formula, space group, system, functional, result
potassium neodymium telluride KNdTe₂, "R3̄m, rhombohedral", at 300 K, ML-r2SCAN+rVV10, lattice thermal conductivity κl in the absence of isotopic disorder 3.01 W/m·K
Rb₂Mn(SeS₄)₂·6H₂O, "P2₁/c, monoclinic", -, ML-DFT-HSE06, predicted energy band gap 3.20 eV
Ga₃Au₂ intermetallic, "R3̄, rhombohedral", "neutral Ga monovacancy, Ga-rich", ML-DFT-r2SCAN, formation energy E_f 0.40 eV
SrCaCdZn intermetallic, "Cm, monoclinic", -, ML-DFT-r2SCAN, E_form -0.25 eV/atom